tetragonal TaCo₇ (P4/mmm)
functional: ML-r²SCAN
resistivity–mean free path product along the worst axis: 19.8 ×10⁻¹⁶ Ω m²